{"compound": "La8Mg2Pd3", "space_group": "Cmmm", "method": "ML-r²SCAN", "imaginary dielectric function ε2 (interband only) at 1 eV": 38}
{"compound": "a-Si–B–N (9 at.% Si, 70 at.% B and 21 at.% N, 1.885 g/cm3)", "method": "ML-r²SCAN+rVV10", "remark": "a learned potential made the glass", "mean nearest-neighbour bond distance [Å]": 1.73}